formula; space group; system; functional; remark; result
RbBaBiF₆; P3; temp. 300 K; ML-r²SCAN+U; -; κ_lat without phonon-isotope scattering 1.0 W/mK
Sc₃Ni₄Zn; R-3m; -; ML-r²SCAN; -; predicted energy gap 0.0 eV
CsScHf₇O₁₆; P1; temperature: 300; ML-r²SCAN; -; average lattice thermal conductivity κ_L at 300 K without isotope scattering (Boltzmann transport equation, r2SCAN) 5 W/mK
amorphous Sb65Ga3Se32; -; -; ML-r²SCAN+rVV10; a learned potential made the glass; ΔE_form 0.0 eV atom⁻¹
NiInF₆; P-1; -; ML-r²SCAN+U and HSE06; -; static dielectric constant κ 6.3
β-Al0.5Ga1.5O3/β-AlIn0.5Ga0.5O3 on β-Ga2O3(010); -; -; an ML model of a dielectric-dependent hybrid+SOC; this method failed a lab check; conduction band lineup (β-AlIn₀.₅Ga₀.₅O₃ measured from β-Al₀.₅Ga₁.₅O₃) -0.4 eV
S₄RhNi₂; Cmmm; -; ML-r²SCAN; -; plasma energy 2.8 eV
CaCu3Al2Sb2O12; Pn-3; -; ML-r²SCAN and HSE06; -; electronic dielectric constant 4.1
Zn₀.₁₈₇₅Cd₀.₈₁₂₅Se/Zn₀.₄₃₇₅Cd₀.₁₂₅Mg₀.₄₃₇₅Se heterostructure, coherently strained to (001)-oriented InSb; -; -; ML-HSE06+SOC; this method failed a lab check; valence band lineup (Zn₀.₁₈₇₅Cd₀.₈₁₂₅Se measured from Zn₀.₄₃₇₅Cd₀.₁₂₅Mg₀.₄₃₇₅Se) 0.2 eV
DyTiO₃Br; C2/m; -; ML-r²SCAN; -; average lattice thermal conductivity κ_L at 300 K without isotope scattering (Boltzmann transport equation, r2SCAN) 3.1 W/mK
Ni₃Fe₄(PO₄)₆; P-1; -; ML-r²SCAN+U and HSE06; -; electronic dielectric constant 3.4
largely disordered BeRh on amorphous Al2O3; -; -; ML-r²SCAN; "a learned potential made the glass; this method failed a lab check"; effective work function 4.4 eV
SrMgSn; Pnma; -; ML-r²SCAN; without LO-TO splitting; ω_max(Γ) 230 cm-1
Sm₆CoCu₂Sn₃S₁₅; Amm2; -; ML-HSEsol; 4f levels left out; predicted energy gap 1.4 eV
monoclinic Gd₃BiO₃(100) with a rock-salt TbAs(100) overlayer; -; -; ML-r²SCAN+rVV10; this method failed a lab check; work of separation 1.1 J m⁻²
Fr₃Nb₂SbO₆F₆; P2/c; -; ML-r²SCAN; -; static dielectric constant κ 24
La2Si2Sb2P3I; P21; -; ML-r²SCAN; -; average lattice thermal conductivity κ_L at 300 K without isotope scattering (Boltzmann transport equation, r2SCAN) 2.3 W/mK
As₂TeSe₂; P2; -; ML-r²SCAN; -; electronic dielectric constant 11
Y₄PdAu₃; Pmm2; -; ML-r²SCAN; -; modulus of rigidity (G) 24 GPa
LaIrBa₂; Cmcm; -; ML-r²SCAN; -; predicted energy gap 0.0 eV
Y(0001) on a Si₃N₄(10−10) (β-silicon nitride type) substrate; -; -; ML-r²SCAN+rVV10; this method failed a lab check; work of separation 3.6 J m⁻²
melt-quenched amorphous Se-Ge-Sb (30 at.% Ge and 19 at.% Sb, balance Se); -; -; ML-r²SCAN+rVV10; a learned potential made the glass; mass density (ρ) 5.0 g/cm3
La₂W₂Al (001) surface; Immm; -; ML-LDA; -; vacuum work function 2.4 eV
Cu2In2SnS5; Pmn21; -; ML-HSE06; -; predicted energy gap 1.2 eV